# ML estimates for real and hypothetical materials

1. CeAu2Mg (Fm-3m): ML-r2SCAN, quasi-harmonic to first order α_V/3 at room temperature (r2SCAN) 18.2 ×10⁻⁶ K⁻¹
2. ZnBe2Si3N6 (Cm): ML-r2SCAN, quasi-harmonic to first order α_V/3 at room temperature (r2SCAN) 3.9 ×10⁻⁶ K⁻¹
3. MnS (F-43m): ML-r2SCAN, quasi-harmonic to first order α_V/3 at room temperature (r2SCAN) 2.8 ×10⁻⁶ K⁻¹
4. NiPaC2 (P4/nmm): ML-r2SCAN, quasi-harmonic to first order α_V/3 at room temperature (r2SCAN) 7.8 ×10⁻⁶ K⁻¹